Estimates, from a fitted model

# ML-estimated bulk modulus [GPa]
NaSb₂AgO₄F₄ = 74
V₃N₅ (Imm2, No. 44) = 190
K5Hg19 = 20
Ag7P3O11 = 75
Fe(ClO₃)₂ = 20
La₀.₄Ho₀.₆ = 36
F₄Se = 11
Ni₂Si₃ = 160
V₃P = 200
ZnIn2O4 = 170
AsN = 50
CaNi2Sb2 = 80
Ce0.81Nd0.19S1.85 = 76
YV₃P₁₂Ru₄W = 190
K₂Sr(CS₃)₂ (R3̄m, No. 166) = 18
Cr₂Si = 170
CrOF = 130
Fe₂Zr₀.₉Mn₀.₁ = 150
Ir₂O = 290
Eu₀.₈B₀.₂NiO₃ = 190
Sr1.98Ca0.02N = 33
TiV₂O₇ (Pa3̄, No. 205) = 55
VPbSO₅F = 55
KAlGe₃O₈ = 66